Estimates from a network trained on simulations (not calculations).

| Compound | Method | Remark | Work per unit area to separate the interface into two free surfaces [J m⁻²] |
|---|---|---|---|
| I41/amd MoB(001) on I4/mmm Bi2O2Se(103), fit 2 | ML-r2SCAN+rVV10 | this method failed a lab check | 1.41 |